Surrogate-model predictions (not calculations)

ML-HSE06 hybrid DFT run on Ga0.57Ta0.43O1.006N0.616 glass (remark: a learned potential made the glass) finished: predicted gap with tail states = 3.4 eV
ML-r²SCAN+rVV10 run on (10-14) Cl6GeRe surface (R-3, rhombohedral) finished: surface formation energy = 0.2 J m⁻²
ML-r2SCAN meta-GGA run on K2Rb2BaMo4O15 (C2/c) finished: hole mass = 20 m_0
ML-r²SCAN+rVV10 run on P6_3/mmc PtSn(10-11) grown on P-3m1 PtS2(0001) (remark: this method failed a lab check) finished: work of separation = 1.1 J m⁻²
ML-r2SCAN meta-GGA run on Nb2RuTi8 (C2/m, monoclinic), neutral missing Ti atom, in the titanium-rich limit finished: formation enthalpy = 1.8 eV
ML-r2SCAN meta-GGA run on amorphous Ti39Si38Mg23 oxide (remark: a learned potential made the glass) finished: static dielectric constant = 11
ML-r2SCAN meta-GGA run on Mg2Te2Pt3O14 (C2) finished: shear modulus of elasticity = 64 GPa
ML-r2SCAN meta-GGA run on Cl3SrTl (R-3, rhombohedral) finished: ion-clamped dielectric constant = 3.0
ML-r²SCAN+rVV10 run on 70.3SiO2-21.2B2O3-8.5SrO glass (mol%) (remark: a learned potential made the glass) finished: gravimetric density = 2.3 g/cc
ML-r²SCAN with HSE06 band edges run on Mg2N3Ta (Cmce, orthorhombic), C replacing N, at the defect's most favorable μ limit (remark: further charges may be stable) finished: defect formation energy at mid-gap = 1.6 eV
ML-r²SCAN+rVV10 run on P3Pb (R-3m, rhombohedral) finished: predicted E_gap = 0.0 eV
ML-r2SCAN meta-GGA run on BiGe2Te4Tl (R3m, rhombohedral) finished: incompressibility = 28 GPa